Output of a DFT surrogate (not calculations).

Ga2AsSb (110)/iridium interface; ML-r2SCAN meta-GGA; γ_int 0.69 J/m^2
K2CrO4·Br2O (No. 4), (001) surface, from the bulk band edges; ML-HSE06 hybrid DFT; ionization potential 7.39 eV